Surrogate-model predictions

alpha-Al2O3 (space group R-3c), La–Ga defect pair (La_Al–Ga_O) by estimated HSE06 (remark: shallow levels aren't counted) -> ε(+1/0) − Ev 3.93 eV
ZnO, Sb–Ba defect pair (Sb_Zn–Ba_Zn) by estimated HSE06 (remark: shallow levels aren't counted) -> ε(+2/+1) − Ev 1.66 eV
zinc-blende GaAs (space group F-43m), Al on Ga's site next to a vacancy of As by surrogate HSE06 (remark: shallow levels aren't counted) -> ε(+1/-1) − Ev 0.83 eV
AlN, defect pair of the vanadium interstitial and a substitutional O impurity at the N site by ML-estimated HSE06 (remark: shallow levels aren't counted) -> ε(+1/0) − Ev 4.33 eV
HfZrO4 (space group Pc), O–Be defect pair (O_i–Be_Zr), an ordered alloy by ML-predicted HSE06 (remark: shallow levels aren't counted) -> ε(+1/0) − Ev 0.95 eV
monoclinic HfO2, vacancy–Mn defect pair (V_O–Mn_Hf) by ML-estimated HSE06 (remark: shallow levels aren't counted) -> ε(0/-1) − Ev 4.13 eV
Si, Co–P defect pair (Co_i–P_Si) by estimated HSE06 (remark: shallow levels aren't counted) -> ε(+2/+1) − Ev 0.6 eV
alpha-quartz SiO2, Te–S defect pair (Te_O–S_O) by ML-HSE06 (remark: shallow levels aren't counted) -> ε(+1/0) − Ev 2.4 eV